Estimates for ideal, clean interfaces

formula; method; remark; work of separation W_sep [J/m^2]
hexagonal Hf5Ge3(10-10)/monoclinic strontium metaniobate (010) interface; estimated r2SCAN+rVV10; this method failed a lab check: work of separation; 2.34
Bi(0001) on NaF(110) (rock salt structure); estimated r2SCAN+rVV10; this method failed a lab check: a work of adhesion's change between two substrates; 0.21
I4/mcm SrS2(001) on Ima2 Ba2In2O5(100); estimated r2SCAN+rVV10; -; 2.34
chromium(110)/BaO-terminated barium titanate (001) (cubic perovskite type) interface; estimated r2SCAN+rVV10; this method failed a lab check: a work of adhesion's change between two substrates; 0.88
cubic thorium(111)/tetragonal iridium oxide (100) interface; estimated r2SCAN+rVV10; -; 5.59
cubic vanadium(110)/tetragonal lanthanum oxytelluride (103) interface; estimated r2SCAN+rVV10; this method failed a lab check: work of separation; 1.85
orthorhombic scandium digermanide (021)/tetragonal titanium trialuminide (112) interface; estimated r2SCAN+rVV10; -; 2.29
hexagonal Ta3AlC2(0001)/cubic platinum(100) interface; estimated r2SCAN+rVV10; -; 6.71
I-42m Cu2WS4(001) on I4/mmm Ba2ZrS4(001); estimated r2SCAN+rVV10; -; 0.28
tetragonal ruthenium dioxide (110)/cubic cesium auride (110) interface; estimated r2SCAN+rVV10; this method failed a lab check: work of separation; 0.92
tetragonal Cu2ZnSiTe4(110)/cubic lithium zinc phosphide (110) interface; estimated r2SCAN+rVV10; -; 0.83
Pm-3m SmRh(111) on C2/m Pt3Si(11-1); estimated r2SCAN+rVV10; -; 3.55